Machine-learning estimates, not calculations

When the Si-Zr pair (SiO–ZrHf) in monoclinic HfO$_2$ is calculated with ML-estimated HSE06, the binding energy for (Si$_{\mathrm{O}}$-Zr$_{\mathrm{Hf}}$)[6+] from Si$_{\mathrm{O}}$[6+] + Zr$_{\mathrm{Hf}}$[0] (energy released on pairing) is 0.1 eV.

We ran ML-predicted HSE06 on the vacancy-Cr pair (V$_{\mathrm{Si}}$–Cr$_{\mathrm{i}}$) in 4H-SiC and found that its binding energy for (V$_{\mathrm{Si}}$-Cr$_{\mathrm{i}}$)[-] from V$_{\mathrm{Si}}$[2-] + Cr$_{\mathrm{i}}$[+] (energy released on pairing) is 4.74 eV.